Estimated by a model fitted to DFT

[ML-estimated HSE06] rhombohedral AlLaO3 (space group R-3c), Ti_La-Ca_La (remark: shallow levels aren't counted): ε(−1/0) − Ev = 3.35 eV
[estimated HSE06] wurtzite BeO, Br_O-Be_O (remark: shallow levels aren't counted): ε(−1/0) − Ev = 5.22 eV